Approximate values: calculated results with some random noise added.

Q: What is the approximate r2SCAN migration energy barrier along the [0 0 1] direction for Hf-vacancy-assisted migration of Hf-site W in monoclinic HfO$_2$ (hafnium oxide) (P2$_1$/c, monoclinic, -2 charge state) (remark: The r2SCAN search in the smaller supercell gave a path whose top lies 0.2 eV above this path's highest saddle in that same cell)? A: 3.65 eV.
With the approximate PBE0 functional, the complex binding energy (Si$_\text{Ga}^{•}$ + V$_\text{O}^{••}$ ⇌ (Si$_\text{Ga}$–V$_\text{O}$)$^{•••}$, positive if bound) for the Si-vacancy pair (Si$_\text{Ga}$–V$_\text{O}$) in monoclinic gallium oxide (remark: Si_Ga–v_O(+3) has rearranged away from the named sites) works out to -0.59 eV.
Turning to O-vacancy-assisted migration of O-site S in tetragonal TiO$_2$ (titanium dioxide) (P4$_2$/mnm, rutile, +2 charge state), the approximate r2SCAN energy of the highest saddle point for an impurity jump amounts to about 0.11 eV.
For the CBM of GeSe relative to PtSe$_2$ of a vertical germanium selenide/platinum diselenide heterostructure of monolayers, approximate r2SCAN+rVV10 with HSE06 band edges yields 0.56 eV.
At the approximate PBE0 level, the (2+/+) CTL above the VBM for the La-H pair (La$_\text{Hf}$–H$_\text{i}$) in monoclinic HfZrO$_4$ (HZO) (Pc, atomically ordered alloy) (remark: the host may rearrange around La_Hf–H_i(+2)) is about 1.8 eV.
In the approximate HSE06 description of the N-H pair (N$_\text{O}$–H$_\text{i}$) in hexagonal lanthanum oxide (P$\bar{3}$m1) (remark: the host may rearrange around N_O–H_i(+2)), the metastable (3+/2+) CTL above the VBM is 0.65 eV.
